ML-r2SCAN gives the (101) surface of Ti5CN4 [I4/m] a work function of 2.85 eV.
ML-r2SCAN+rVV10 gives the (210) surface of SbS4 [P4/mcc] a work function of 4.98 eV.
ML-r2SCAN gives the (110) surface plane of Fe₄B₃Ge [P4/mmm] a work function of 4.82 eV.
ML-r2SCAN predicts that the (001) surface plane of U₃Fe₄Ge₄ [Immm] has a work function of 3.74 eV.
ML-r2SCAN gives the (100) surface of Mg5Tl3 [I4/mcm] a work function of 3.76 eV.
ML-r2SCAN predicts that the (103) surface plane of LaPdAuSn₂ [P2₁/m] has a work function of 4.03 eV.
ML-r2SCAN predicts that the (112̄0) surface plane of In₂W₂N₃ [R3m] has a work function of 4.20 eV.
ML-r2SCAN predicts that the (401̄) surface plane of SrRh₃P₂ [C2/m] has a work function of 3.12 eV.